Machine-learning estimates, not calculations

Calculations on substitutional C on the As site with one B atom in place of a host Al atom as its nearest neighbour in zinc-blende AlAs with estimated HSE06 yield a fixed-charge binding energy (q = -1) of -0.37 eV.
Calculations on one C atom in an interstitial position and one Mn atom in place of a host Zn atom on neighbouring sites in ZnTe (F-43m) with ML-HSE06 yield a defect-pair binding energy for Mn_Zn(0) + C_i(+2) → Mn_Zn–C_i(+2) of 0.45 eV.
With estimated HSE06, we obtain for Si on C's site next to interstitial C in C (Fd-3m) a pair binding energy for a Fermi level at mid-gap of 1.21 eV.
With ML-HSE06, we obtain for Sc substituting for Zn and Cl occupying one O site side by side in wurtzite ZnO a binding energy (positive if they attract) (Fermi level at the valence band's top) of -0.75 eV.
With ML-HSE06, we obtain for the Be_Si-Zr_Si complex in quartz (SiO2) (P3221) a complex binding energy with E_F at mid-gap of 0.27 eV.
With ML-HSE06, we obtain for a complex of P substituting for Ge and a N interstitial in diamond-cubic Ge (Fd-3m) a charge-neutral pair binding energy of 1.12 eV.
With ML-estimated HSE06, we obtain for a complex of Sr replacing a Zn atom and an O atom at an interstitial site in crystalline InGaZnO4, with Ga and Zn ordered in rows a binding energy (positive if they attract) (Sr_Zn(0) + O_i(0) → Sr_Zn–O_i(0)) of 0.2 eV.
With ML-HSE06, we obtain for the first-neighbour pair formed by interstitial Cu and Fe at an interstitial site in monoclinic HfO2 a binding energy (positive if they attract) (Cu_i(+2) + Fe_i(+2) → Cu_i–Fe_i(+4)) of -0.58 eV.
Calculations on a complex of Na substituting for Si and a single Nb atom replacing Zr at nearest-neighbour separation in ZrSiO4 (I41/amd) with ML-estimated HSE06 yield a binding energy at E_F = mid-gap of 1.58 eV.
Calculations on C on O's site next to Fe on Zr's site in monoclinic ZrO2 (P21/c) with ML-estimated HSE06 yield a binding energy for E_F pinned at the host's own trapped hole's level of 0.21 eV.
Calculations on Ta at a site normally held by La paired with one Nb atom in place of a host La atom at nearest-neighbour distance in hexagonal La2O3 (P-3m1) with estimated HSE06 yield a binding energy (positive if they attract) (Nb_La(-1) + Ta_La(-1) → Nb_La–Ta_La(-2)) of 0.74 eV.
Calculations on Se on O's site next to a vacancy of O in α-Al2O3 with ML-HSE06 yield a reaction energy gain for Se_O(0) + v_O(0) → Se_O–v_O(0) of 0.72 eV.
With surrogate HSE06, we obtain for the Sc_Y-V_O complex in cubic Y2O3 (Ia-3) an energy lowering upon pairing, Sc_Y(0) + v_O(-1) → Sc_Y–v_O(-1) of 0.21 eV.
Calculations on the nearest-neighbour pair of substitutional S on the O site and an extra Be atom between lattice sites in rutile GeO2 with surrogate HSE06 yield a neutral-state association energy of 0.12 eV.
Calculations on a nearest-neighbor pair of In on the Sc site and an As atom occupying an O site in cubic Sc2O3 with ML-estimated HSE06 yield a binding energy for As_O(+3) + In_Sc(0) → As_O–In_Sc(+3) of 0.5 eV.
Calculations on a Li_i interstitial beside Sc substituting for Si in 4H-SiC (P63mc) with surrogate HSE06 yield a binding energy (positive if they attract) (Sc_Si(0) + Li_i(+1) → Sc_Si–Li_i(+1)) of 0.65 eV.